Machine-learned estimates follow: all values approximate what the named method would give, and none is a calculation or measurement. Some random noise has been added.

The ML-predicted HSE06 functional places the defect-defect binding energy for the nearest-neighbour pair of a single Nb interstitial and an extra Mn atom between lattice sites in SiGe (remark: all defects neutral) at about 1.23 eV.
The ML-predicted r2SCAN number for the relaxed film-substrate work of separation of the Au(001)/polar orthorhombic hafnia-type ZrO2(210) junction incorporating Zr impurities at 2.6e14 cm⁻² (remark: not checked against measurements) is 1.2 J/m2.
The value we adopt for the ML-predicted r2SCAN relaxed work of separation (impurity left on the energetically preferred surface) of a layer of Ag(111) on a substrate of Si2N2O(010) (sinoite structure) with S at a coverage of 0.83 ML sandwiched between them (remark: not checked against measurements) is about 0.56 J/m2.
The ML-predicted r2SCAN functional places the work of separation (relaxed separated slabs minus the joined interface, per unit area, with the impurity on its preferred side) for Al(111)/Ti-ended Mn5Si3-type Ti5Si3(0001) with 8.4 atoms of F per square nanometre between film and substrate (remark: not checked against measurements) at about 0.4 J/m².
For a system consisting of an interstitial B atom trapped by the N4V cluster in silicon, the ML-predicted HSE06 attachment energy (one extra neutral interstitial joining a neutral cluster, positive if bound) is 3.09 eV.
For the dopant-decorated vacancy Sb2Ga2V in silicon, the vacancy-dopant cluster binding energy (amount by which the neutral cluster lies below all its isolated neutral parts) at the ML-predicted HSE06 level of theory is about 6.4 eV.
According to ML-predicted HSE06, the stepwise interstitial binding energy for an interstitial Zr atom held at a vacancy decorated with four Al on adjacent substitutional sites in Ge (Fd-3m) (remark: all defects neutral) equals 1.72 eV.
ML-predicted r2SCAN predicts the relaxed separation work for the Sn(100)/rock salt-type VC(110) boundary decorated with Mg at a dose of 1.0e15 cm^-2 (remark: not checked against measurements) to be about 1.1 J/m2.
The entry for the dopant-decorated vacancy Se2BiV in silicon (remark: all defects neutral) records the ML-predicted HSE06 total vacancy-dopant binding energy as about 7.3 eV.
Note on Co(0001) on ZrO2(001) (baddeleyite structure) with an amount of H equivalent to 0.20 ML between them (remark: not checked against measurements): work of separation after relaxation with ML-predicted r2SCAN is 1.5 J/m2.
ML-predicted r2SCAN+rVV10 relaxed separation work for a layer of Cd(0001) on a substrate of V-ended VB2(0001) (aluminium diboride structure) with 7.4 atoms of Cl per square nanometre sandwiched between them (remark: this method has passed no lab check, and failed one on pairs that react): 0.39 J/m2.
For the interface segregation energy (referenced to the dopant inside the semiconductor, negative if the best interface site attracts it) of an interstitial Ag atom sitting between the IrSi film and the Si(110) surface (remark: an idealized interface), ML-predicted r2SCAN yields -1.9 eV.
